Crystal, Functional, Remark, Work of separation [J m-2]
PbFCl-type LaSF(001)/D03 LaMg3(111) interface, ML-r²SCAN+rVV10, this method failed a lab check, 1.24
"orthorhombic CrB(010)/tetragonal Ga2AsP(100) [zincblende (110)] interface, lattice match 2", ML-r²SCAN+rVV10, this method failed a lab check, 2.92